Machine-learning estimates, not calculations

Formula, System, Theory, Result
theta-Al2O3, F on the O site neighboring a vanadium interstitial, surrogate hybrid DFT (HSE06), "association energy (EF at the CBM, energy cost of separating the pair) 1.28 eV"
monoclinic HfO2, As-on-O substitution as a nearest neighbour of a single Li interstitial, surrogate HSE06, charge-neutral pair binding energy 3.57 eV